Machine-learning estimates, not calculations

When the fluorine–lutetium complex (F_O–Lu_Zr) in ordered Hf0.5Zr0.5O2 (space group Pc, No. 7) (ordered arrangement of the alloy atoms) is calculated with ML-HSE06 hybrid DFT, the binding energy (positive if they attract) (Fermi level at the conduction band's bottom) is 0.15 eV.

We ran ML-HSE06 hybrid DFT on a complex of the sodium interstitial and the vanadium interstitial in diamond cubic Si (space group Fd-3m, No. 227) and found that its binding energy (positive if they attract) (Fermi level at mid-gap) is -0.06 eV.

When the silver–beryllium complex (Ag_In–Be_i) in cubic In2O3 is calculated with ML-HSE06 hybrid DFT (remark: shallow levels aren't counted), the transition level above valence band (+2/+1) is 0.22 eV.

We ran surrogate HSE06 hybrid DFT on the iron–rhenium complex (Fe_La–Re_La) in rhombohedral LaAlO3 and found that its binding energy (positive if they attract) (Fe_La(0) + Re_La(+2) → Fe_La–Re_La(+2)) is 0.38 eV.

When the phosphorus–hydrogen complex (P_Zn–H_i) in InGaZnO4 (space group P2/m, No. 10) (ordered arrangement of the alloy atoms) is calculated with estimated HSE06 hybrid DFT, the binding energy (positive if they attract) (Fermi level at mid-gap) is -0.69 eV.

When the arsenic–nickel complex (As_N–Ni_Si) in sinoite (Si2N2O) is calculated with ML-HSE06 hybrid DFT (remark: shallow levels aren't counted), the transition level above valence band (-2/-3) is 6.19 eV.

When Sn on Hf's site next to interstitial Na in monoclinic HfO2 (space group P21/c) is calculated with surrogate HSE06 hybrid DFT, the binding energy (positive if they attract) (Sn_Hf(0) + Na_i(+1) → Sn_Hf–Na_i(+1)) is 0.19 eV.

When diffusion of zinc-site tungsten via zinc vacancies in zinc-blende ZnTe (singly negative) is calculated with ML-predicted r2SCAN meta-GGA, the migration barrier is 1.65 eV.

We ran estimated HSE06 hybrid DFT on the fluorine–lithium complex (F_O–Li_La) in A-type La2O3 and found that its binding energy (positive if they attract) (F_O(+1) + Li_La(-2) → F_O–Li_La(-1)) is 0.63 eV.

When the barium–sodium complex (Ba_Zr–Na_Zr) in monoclinic ZrO2 (space group P21/c, No. 14) is calculated with ML-estimated HSE06 hybrid DFT, the binding energy (positive if they attract) (Ba_Zr(+1) + Na_Zr(-1) → Ba_Zr–Na_Zr(0)) is 1.87 eV.

We ran ML-estimated HSE06 hybrid DFT on the nitrogen–hydrogen complex (N_Si–H_i) in 4H-SiC (remark: shallow levels aren't counted) and found that its transition level above valence band (+2/+1) is 1.01 eV.

We ran ML-estimated HSE06 hybrid DFT on the nitrogen–yttrium complex (N_O–Y_Si) in quartz (SiO2) (space group P3221, No. 154) (remark: shallow levels aren't counted) and found that its transition level above valence band (-1/-2) is 5.33 eV.

We ran surrogate r2SCAN meta-GGA on interstitial cobalt (Co_i) diffusion in rutile TiO2 (doubly positive) and found that its migration barrier is 0.91 eV.

When the chlorine–beryllium complex (Cl_O–Be_i) in wurtzite ZnO (space group P63mc, No. 186) is calculated with ML-estimated HSE06 hybrid DFT, the binding energy (positive if they attract) (Cl_O(+1) + Be_i(+2) → Cl_O–Be_i(+3)) is -1.07 eV.

We ran ML-estimated HSE06 hybrid DFT on Ga on P's site next to Ti on In's site in zinc-blende InP (space group F-43m) and found that its binding energy (positive if they attract) (Ga_P(0) + Ti_In(+1) → Ga_P–Ti_In(+1)) is 0.51 eV.

We ran ML-estimated HSE06 hybrid DFT on the beryllium–manganese complex (Be_i–Mn_i) in monoclinic Ga2O3 and found that its binding energy (positive if they attract) (Be_i(0) + Mn_i(0) → Be_i–Mn_i(0)) is 0.5 eV.

When interstitial tantalum (Ta_i) diffusion in zinc-blende ZnSe (net charge 0) is calculated with ML-estimated r2SCAN meta-GGA, the migration barrier is 1.2 eV.

We ran surrogate HSE06 hybrid DFT on the cadmium–sodium complex (Cd_Al–Na_i) in sapphire (Al2O3) (remark: shallow levels aren't counted) and found that its transition level above valence band (0/-2) is 7.77 eV.

We ran surrogate HSE06 hybrid DFT on N on Si's site next to Y on Si's site in β-Si3N4 (space group P63/m) (remark: shallow levels aren't counted) and found that its transition level above valence band (-2/-3) is 4.18 eV.

When the beryllium–sodium complex (Be_i–Na_i) in cubic diamond (C) is calculated with surrogate HSE06 hybrid DFT, the binding energy (positive if they attract) (Be_i(0) + Na_i(+1) + 2 e⁻ → Be_i–Na_i(-1)) is 1.24 eV.

We ran surrogate HSE06 hybrid DFT on the iron–hafnium complex (Fe_Ga–Hf_Ga) in wurtzite GaN (space group P63mc, No. 186) and found that its binding energy (positive if they attract) (Fermi level at the conduction band's bottom) is 0.7 eV.

We ran estimated HSE06 hybrid DFT on a complex of phosphorus at the oxygen position and the vanadium interstitial in cuprite Cu2O and found that its binding energy (positive if they attract) (Fermi level at the valence band's top) is 0.9 eV.

When interstitial barium (Ba_i) diffusion in zinc-blende GaAs (doubly positive) is calculated with ML-estimated r2SCAN meta-GGA, the migration barrier is 1.32 eV.

We ran estimated HSE06 hybrid DFT on diffusion of oxygen-site chlorine via oxygen vacancies in zircon-type ZrSiO4 (singly positive) and found that its migration barrier is 4.23 eV.

We ran ML-estimated HSE06 hybrid DFT on the aluminum–nitrogen complex (Al_W–N_i) in tungstenite (WS2) (space group P63/mmc, No. 194) and found that its binding energy (positive if they attract) (Fermi level at the valence band's top) is 1.41 eV.

We ran ML-estimated HSE06 hybrid DFT on Sb on Ge's site next to interstitial Mn in rutile GeO2 (space group P42/mnm) (remark: shallow levels aren't counted) and found that its transition level below conduction band (+3/+2) is 1.84 eV.

We ran ML-predicted HSE06 hybrid DFT on the scandium–boron complex (Sc_B–B_i) in hexagonal BN (remark: shallow levels aren't counted) and found that its transition level above valence band (+1/0) is 3.16 eV.

When the silicon–yttrium complex (Si_Sr–Y_Sr) in tetragonal SrTiO3 (space group I4/mcm, No. 140) is calculated with ML-estimated HSE06 hybrid DFT, the binding energy (positive if they attract) (Si_Sr(0) + Y_Sr(+1) → Si_Sr–Y_Sr(+1)) is -0.05 eV.

We ran estimated HSE06 hybrid DFT on F on As's site next to Mo on Al's site in zinc-blende AlAs (space group F-43m) (remark: shallow levels aren't counted) and found that its transition level above valence band (+2/+1) is 0.51 eV.

We ran ML-predicted HSE06 hybrid DFT on the sulfur–nitrogen complex (S_Ge–N_i) in alpha-Ge (remark: shallow levels aren't counted) and found that its transition level above valence band (+1/0) is 0.54 eV.

We ran ML-predicted HSE06 hybrid DFT on the zinc–vacancy complex (Zn_Ge–V_Ge) in zinc-blende Si0.5Ge0.5 (space group F-43m, No. 216) (ordered arrangement of the alloy atoms) and found that its binding energy (positive if they attract) (Zn_Ge(-2) + v_Ge(-1) → Zn_Ge–v_Ge(-3)) is 0.06 eV.

We ran ML-predicted HSE06 hybrid DFT on Cl on S's site next to Ge on Zn's site in zinc-blende ZnS (space group F-43m) and found that its binding energy (positive if they attract) (between neutral defects) is 0.57 eV.